Learned estimates of DFT results for possibly hypothetical materials:

AuCaSn7Sr11Zn14 (space group Pmmm) | ML-GGA-PBEsol | estimated energy band gap 0.00 eV
amorphous Hf57Si17Al16Zr10 oxynitride with 19% N | ML-r2SCAN with HSE06's shift (remark: a learned potential made the glass; this method failed a lab check) | estimated Tauc optical gap 4.19 eV
KNbO3/LaGa0.5Sc0.5O3 on NdScO3(001) | an ML model of a dielectric-dependent hybrid + SOC (remark: this method failed a lab check) | electron barrier from the first layer into the second layer 3.49 eV
Pm-3m VIr3(111) on Fddd RuGa2(001) | ML-r2SCAN+rVV10 (remark: this method failed a lab check) | work of separation W_sep 4.60 J/m2